Learned estimates of DFT results for possibly hypothetical materials

[ML-r2SCAN] a-SiO2/a-HfO2 interface with Ag–Ta oxide interlayer (cation ratio 50:50) (remark: a learned potential made the glass; this method failed a lab check; the HfO2 is largely crystalline): threshold voltage shift ΔVth = -0.67 V
[an ML model of the study of a defect (r2SCAN+rVV10, against HSE06's band edges, with one trapped carrier's self-interaction removed)] KSbSeS (P21/m, monoclinic), N replacing Se (NSe) (remark: further charges may be stable): mid-gap defect formation energy in the most favourable chemical-potential limit = 2.8 eV
[ML-r2SCAN] WRh3 contact on β-Ga2O3(100): interface energy per unit area = 2.4 J m-2
[ML-r2SCAN with HSE06 band edges] CuAlO2 (R-3m), Mg on Cu's site (remark: further charges may be stable): transition level ε(1+/0) measured from the VBM = 2.6 eV